ML-r2SCAN with HSE06 band edges gives Pt3Ga on c-BN(001) (remark: this method failed a lab check) a φBn of 3.48 eV.

ML-r2SCAN with HSE06 band edges gives HfRh3 on diamond(100) (remark: this method failed a lab check) a φBn of 4.32 eV.